Q: What does ML-r2SCAN+rVV10 give for (Al2O3)0.5(K2O)0.3(Y2O3)0.12(La2O3)0.08 glass (remark: a learned potential made the glass)?
A: The tensile modulus is 68 GPa.

Task: estimate the ML-r2SCAN+rVV10 result for the (100) surface of Rb6ZrNi2Te2O8 (Pm-3m, cubic) (from the bulk band edges).
Answer: ionization energy 2.59 eV

Task: estimate the ML-RPBE result for the (114) surface of AgMn4Au4 (I4/mmm, tetragonal).
Answer: DFT (RPBE) adsorption energy for H* -0.04 eV

Q: What does an ML model of a dielectric-dependent hybrid+SOC give for β-AlIn0.25Ga0.75O3/β-Ga2O3 (substrate: β-Al0.75Ga1.25O3(−201)) (remark: this method failed a lab check)?
A: The Ec(second layer) - Ec(first layer) is -0.61 eV.

Task: estimate the ML-r²SCAN result for InTiSbO6 (P42nm, tetragonal) (300 K).
Answer: isotopically pure lattice thermal conductivity 13.2 W m-1 K-1

Task: estimate the ML-r²SCAN result for NaTaV2AsRhO11 (P1, triclinic).
Answer: hole effective mass 5.2 m_0

Q: What does ML-r²SCAN give for thermessaite (K2Al(SO4)F3)?
A: The incompressibility is 40.5 GPa.

Q: What does ML-r²SCAN give for K3Bi2(PO4)3 (C2/c, monoclinic)?
A: The conduction-band effective mass is 1.89 m_0.